Surrogate-model predictions

Within ML-r2SCAN+rVV10, Pm-3n Mo3Ga(111) on P41212 Ti5Si4(100) is found to have an interfacial work of separation of 4.89 J m-2.

P63/mcm Zr5Si3(0001) on P63/mcm Sc5Ge3(0001) was studied in ML-r2SCAN+rVV10, where its interfacial work of separation equals 3.56 J m-2.

rhombohedral Cs2O(0001)/rhombohedral KLaTe2(0001) was studied in ML-r2SCAN+rVV10, where its interfacial work of separation equals 0.2 J m-2.

CsCl-type TmTl(100)/orthorhombic AlGaN2(100) [wurtzite (11-20)] was studied in ML-r2SCAN+rVV10 (remark: this method failed a lab check: work of separation), where its interfacial work of separation equals 3.27 J m-2.

Within ML-r2SCAN+rVV10, L21 Co2FeAl(110)/bcc Ta(100) is found to have an interfacial work of separation of 4.23 J m-2.

D022 NbGa3(001)/tetragonal LaCuOSe(102) was studied in ML-r2SCAN+rVV10 (remark: this method failed a lab check: work of separation), where its interfacial work of separation equals 1.16 J m-2.

Within ML-r2SCAN+rVV10, orthorhombic BaPbO3(121)/orthorhombic SrZrO3(010) is found to have an interfacial work of separation of 1.36 J m-2.

Within ML-r2SCAN+rVV10, hexagonal Ta4AlC3(0001)/cubic ZrB12(100) is found to have an interfacial work of separation of 4.74 J m-2.

rhombohedral NiS(11-20)/tetragonal ScPO4(100) was studied in ML-r2SCAN+rVV10 (remark: this method failed a lab check: work of separation), where its interfacial work of separation equals 0.35 J m-2.

Within ML-r2SCAN+rVV10, Fm-3m AgCl(110) on P42/mnm SnO2(110) is found to have an interfacial work of separation of 0.97 J m-2.

Fm-3m PbSe(100) on P-31m CdAs2O6(10-10) was studied in ML-r2SCAN+rVV10, where its interfacial work of separation equals 0.73 J m-2.

P21/c ZrO2(110) on I4/mmm Na2HgO2(001) was studied in ML-r2SCAN+rVV10, where its interfacial work of separation equals 1.01 J m-2.

cubic BP(111)B/orthorhombic RuAs2(001) was studied in ML-r2SCAN+rVV10, where its interfacial work of separation equals 2.4 J m-2.

Fm-3m CeO2(111) on Immm CsS(010) was studied in ML-r2SCAN+rVV10, where its interfacial work of separation equals 0.43 J m-2.

Within ML-r2SCAN+rVV10, tetragonal Sr2Nb5O9(001)/tetragonal Ta4N5(001) is found to have an interfacial work of separation of 3.27 J m-2.

Within ML-r2SCAN+rVV10, TaN(10-11) (P-6m2)/orthorhombic NbB(010) is found to have an interfacial work of separation of 4.01 J m-2.